Estimated by a model fitted to DFT

According to ML-predicted r²SCAN+rVV10, Pmmn RuB2(001) on Ibam SiS2(010) (remark: this method failed a lab check: work of separation) has an interfacial work of separation of 0.95 J m-2.
At the ML-predicted r²SCAN+rVV10 level, the TiN(001)/Li2O(111) interface (remark: this method failed a lab check: a work of adhesion's change between two substrates) shows an interfacial work of separation of 0.86 J m-2.
According to ML-predicted r²SCAN+rVV10, Fm-3m Li2Te(110) on I4/mmm Ca4Sb2O(001) has an interfacial work of separation of 0.39 J m-2.
According to ML-predicted r²SCAN+rVV10, trigonal PtSe2(0001) covered by orthorhombic ScSi(001) has an interfacial work of separation of 0.96 J m-2.